Formula	Symmetry	Functional	F_vib including zero-point energy at 200 K [meV per atom]
monoclinic Sc3Te4	C2/m	ML-DFT (r2SCAN)	-4.2
hexagonal In5N3Nb6O3Sc2	P63/mmc	ML-DFT (r2SCAN)	32.3
triclinic BaIn2S6Si	P1	ML-DFT (r2SCAN)	14.9
rhombohedral B6Ba6O18RhY	R-3	ML-DFT (r2SCAN)	72.9
cubic CoHfLiSn	F-43m	ML-DFT (r2SCAN)	22.6
BiRu(BO3)2	P-1	ML-r2SCAN+U	84.9
cubic BaCuRh2	Fm-3m	ML-DFT (r2SCAN)	-11.1
rhombohedral copper cobaltite (CuCo2O4)	R3m	ML-r2SCAN+U	68.9
hexagonal magnesium cyanamide (MgCN2)	P63/mmc	ML-DFT (r2SCAN)	105.7
Mg4Se3S	R3m	ML-DFT (r2SCAN)	17.0
trigonal Cl12CuLi2NiTl4	P-3	ML-r2SCAN+U+rVV10	-9.3
rhombohedral CSr2	R-3m	ML-r2SCAN+rVV10	11.2
Mn3SeO6	R-3	ML-r2SCAN+U	55.0
orthorhombic magnesium scandium sulfide (MgSc2S4)	Cmmm	ML-r2SCAN+rVV10	29.3
SrGa	Pm-3m	ML-DFT (r2SCAN)	-23.9
trigonal IO6RbTi	P312	ML-DFT (r2SCAN)	55.7